Estimated by a model fitted to DFT

- wurtzite GaN (P63mc), Mg on Ga's site next to Zr on Ga's site: ML-estimated HSE association energy for Mg_Ga¹⁻ + Zr_Ga¹⁺ -> (Mg_Ga–Zr_Ga)⁰ (> 0 is attractive) 0.54 eV
- 4H-SiC, Sc-Se pair (ScSi–SeSi): ML-HSE association energy for Sc_Si¹⁻ + Se_Si¹⁺ -> (Sc_Si–Se_Si)⁰ (> 0 is attractive) 0.7 eV
- Si-I, Pd-S pair (PdSi–SSi): surrogate HSE association energy for Fermi level in the middle of the gap (> 0 is attractive) 1.54 eV
- monoclinic ordered Hf0.5Zr0.5O2 (Pc, monoclinic), S-Si pair (SO–SiHf), ordered alloy structure: ML-predicted HSE association energy for neutral pair from neutral constituents (> 0 is attractive) 1.68 eV
- bixbyite In2O3 (Ia-3, cubic), Li-Ta pair (LiIn–TaIn): ML-estimated HSE association energy for neutral pair from neutral constituents (> 0 is attractive) 4.83 eV
- theta-Al2O3 (C2/m, monoclinic), In-Cr pair (In_Al–Cr_i): surrogate HSE association energy for neutral pair from neutral constituents (> 0 is attractive) 0.35 eV
- quartz (SiO2) (P3221, trigonal), F-Si pair (F_O–Si_i): ML-predicted HSE association energy for F_O⁰ + Si_i⁰ -> (F_O–Si_i)⁰ (> 0 is attractive) 3.19 eV
- zinc-blende InP, Ag-Y pair (AgIn–YIn): estimated HSE association energy for neutral pair from neutral constituents (> 0 is attractive) 0.09 eV
- beta-Ga2O3 (C2/m), Mo on Ga's site next to Mo on Ga's site: ML-predicted HSE association energy for neutral pair from neutral constituents (> 0 is attractive) 0.19 eV
- cubic BAs, C-N pair (CB–NAs): ML-HSE association energy for C_B⁰ + N_As¹⁻ -> (C_B–N_As)¹⁻ (> 0 is attractive) 1.65 eV
- diamond-cubic Ge (Fd-3m, cubic), Bi-N pair (Bi_Ge–N_i): surrogate HSE association energy for Bi_Ge¹⁺ + N_i⁰ -> (Bi_Ge–N_i)¹⁺ (> 0 is attractive) 0.35 eV
- cubic C (Fd-3m, cubic), As-H pair (AsC–HC): ML-predicted HSE association energy for neutral pair from neutral constituents (> 0 is attractive) 8.81 eV